ML estimates for real and hypothetical materials.

formula & space group & system & theory & remark & acceptor ionization energy (-/0) [eV] \\
\hline
Na$_2$VPN$_4$ & I$\bar{4}$ & phosphorus-site carbon (C$_\text{P}$) & ML-r2SCAN with HSE06 band edges & further charges may be stable & 1.30 \\
CuGaS$_2$ & I$\bar{4}$2d & sulfur-site tellurium (TeS) & ML-r2SCAN with HSE06 band edges & further charges may be stable & 2.29 \\
ScV$_3$O$_9$ & C2/c & scandium-on-vanadium antisite defect (Sc$_\text{V}$) & ML-HSE06 & further charges may be stable & 1.93 \\
HfSiO$_4$ & I4$_1$/amd & oxygen-site nitrogen (NO) & ML-r2SCAN & further charges may be stable & 2.51 \\
Sc2O2S & P63/mmc & Mg on Sc's site & ML-r2SCAN with HSE06 band edges & further charges may be stable & 0.14 \\
Y3CuGeSe7 & P63 & Sb on Se's site & ML-DD-RSH-CAM & further charges may be stable & 1.13 \\
chalcopyrite MgGeP$_2$ & - & germanium-on-phosphorus antisite defect (GeP) & ML-DD-RSH-CAM & further charges may be stable & 1.17 \\
AgGeSbO5 & C2/c & N on O's site & ML-HSE06 & further charges may be stable & 1.48 \\
Sm$_{10}$S$_{19}$ & P4$_2$/n & sulfur-site chlorine (ClS) & ML-r2SCAN with HSE06 band edges & further charges may be stable; 4f levels left out & 1.25 \\
CuGeAsS & R3m & N on S's site & ML-r2SCAN with HSE06 band edges & further charges may be stable & 0.03 \\
Zr$_2$N$_2$S & Immm & sulfur-site vacancy (VS) & ML-HSE06 & further charges may be stable & 2.57 \\
MgZnS2 & Pmc21 & Fe on Mg's site & ML-HSE06 & further charges may be stable & 3.54 \\
GaAlP2 & R3m & Mg on Ga's site & ML-DD-RSH-CAM & further charges may be stable & 0.06 \\
Ga$_2$O$_3$ & C2/m & gallium-site iron (FeGa) & ML-PBE0 & further charges may be stable & 3.94 \\
BaFe$_2$Ge$_2$O$_8$ & P2$_1$/c & oxygen self-interstitial (O$_\text{i}$) & ML-r2SCAN with HSE06 band edges & further charges may be stable & 2.73 \\
ZnSn$_2$O$_5$ & Cmcm & tin-site manganese (MnSn) & ML-HSE06 & further charges may be stable & 1.78 \\
RbGe3As3 & Pnma & C on As's site & ML-r2SCAN+rVV10 with HSE06 band edges & further charges may be stable & 0.13 \\
Cd$_2$Pt$_3$O$_8$ & R$\bar{3}$m & oxygen-site vacancy (VO) & ML-HSE06 & further charges may be stable & 1.74 \\
Sn$_3$O$_4$ & P4$_2$/mbc & oxygen-site nitrogen (NO) & ML-HSE06 & further charges may be stable & 0.58 \\
CuAlTe2 & I-42d & Mg on Al's site & ML-r2SCAN+rVV10 with HSE06 band edges & further charges may be stable & 0.05 \\
SrN$_2$I$_2$ & C2/m & nitrogen self-interstitial (N$_\text{i}$) & ML-HSE06 & further charges may be stable & 2.72 \\
Cu$_2$HgGeS$_4$ & Pmn2$_1$ & copper-on-mercury antisite defect (CuHg) & ML-DD-RSH-CAM & further charges may be stable & 0.60 \\
LiAsTe$_2$ & R$\bar{3}$ & lithium-site praseodymium (PrLi) & ML-r2SCAN with HSE06 band edges & further charges may be stable; 4f levels left out & 1.26 \\
Sc$_2$GeO$_4$ & Fddd & germanium-site vacancy (VGe) & ML-r2SCAN+rVV10 with HSE06 band edges & further charges may be stable & 0.77 \\